ML estimates for known or invented materials (not simulated directly):

ScAl2N3 (Cc) by ML-r²SCAN → hydrostatic charge coefficient dh (absolute value) 1.6 pC/N
YNi4Au3O12 (Im-3, No. 204) by ML-r2SCAN+U → estimated band-gap energy (incl. SOC) 0.0 eV
Th2POAs (P3m1) by ML-r²SCAN → F_vib(50 K) 36 meV atom⁻¹
orthorhombic Zr2Se (010) deposited on HfO2 (010) (Pbca) by ML-r2SCAN+rVV10 → interface dipole potential step ΔV -0.2 eV
α-cerium disulfide by ML-r²SCAN → zero-point energy correction 34 meV atom⁻¹
Ba4ZnIn2Rh2 (P2/m, No. 10) by ML-r²SCAN → reflectance at 633 nm 48 %
Pu6Ge9N10O15 (P-3m1, No. 164) by ML-r²SCAN → vibrational frequency with the highest IR intensity 618 cm⁻¹
Cu7Mn (Fm-3m, No. 225) by ML-r²SCAN → average elastic wave velocity vm 2.8 km/s
Ti2MnGe2 (C2/m) by ML-r²SCAN → elastic constant C13 54 GPa
Ti6Mn7Al16 (Fm-3m) by ML-r²SCAN → transport spin polarization 7 %
sodium hexathiohypodiphosphate (Na4P2S6) (C2/m, No. 12) by ML-r²SCAN → maximum IR mode intensity 755 km/mol
Ta3VRu8 (Immm, No. 71) by ML-r²SCAN → absorption cross section per unit volume of a small sphere in water from 400 to 700 nm 7.1 μm²/μm³